Surrogate-model predictions

P-3m1 HfS2 (0001) on P-3m1 CaI2 (0001) by ML-r2SCAN+rVV10 => work of separation 0.19 J/m²
Fm-3m PbS (110) on Pmc2_1 ScAlN2 (010) [wurtzite (10-10)] by ML-r2SCAN+rVV10 => work of separation 1.39 J/m²
P63mc AlN(11-20) on R-3c TeO3(01-12) by ML-r2SCAN+rVV10 => work of separation 3.09 J/m²
I4/mmm PbF4(001) on Fm-3m HfO2(111) by ML-r2SCAN+rVV10 => work of separation 0.69 J/m²